A fitted model's guesses for materials that may not exist.

We ran ML-r2SCAN+rVV10 on PrAc2ScP4 [P2/m] and found that its interband ε_2 at 1 eV is 9.1.
We ran ML-r2SCAN meta-GGA on MnPtZnAl2 [I-4m2] and found that its interband ε_2 at 1 eV is 29.8.
When Ti6Ta5Ir [Immm] is calculated with ML-r2SCAN meta-GGA, the interband ε_2 at 1 eV is 38.8.
We ran ML-r2SCAN meta-GGA on Sr3ZrTa3N8 [R-3m] and found that its interband ε_2 at 1 eV is 0.85.